According to ML-r²SCAN+rVV10 with HSE06 band edges, a Pb(111)/TiO2(100) (rutile structure) stack has an electron barrier of 0.3 eV.

At the ML-r2SCAN level, a neutral O vacancy in CeThTi2GeO10 in C2/c (O-rich) shows a formation energy of 3.1 eV.

According to ML-r2SCAN, a neutral Al vacancy defect in Cu2FeAlS4 in I-42m (in the aluminum-rich limit) has a formation energy of 4.8 eV.

According to ML-r2SCAN, the (11-3) face of Rh2Ag3 in C2/c has a surface energy of 1.3 J/m².